Surrogate-model predictions for possibly hypothetical materials.

At the ML-r2SCAN level, a neutral vacancy on the O sublattice (VO) in Y3BiO7 [#63] (under oxygen-rich conditions) shows a formation energy of 1.9 eV. At the ML-r2SCAN+rVV10 level, a neutral vacancy on the Te sublattice (VTe) in Sc8SiTe3Se3 [#166] (under tellurium-rich conditions) shows a formation energy of 3.8 eV.